Calculated results with some random noise added

We ran approximate HSE06 on the Nb_Hf–Ba_Hf complex in baddeleyite-type HfO2 and found that its association energy (n-type limit, EF = Ec, positive if bound) is -0.04 eV.